Machine-learning estimates, not calculations

Within surrogate r2SCAN+rVV10, hexagonal CaIn2P2(0001) with an α-ZnAl2S4(111) overlayer is found to have a W_sep of 1.36 J/m^2.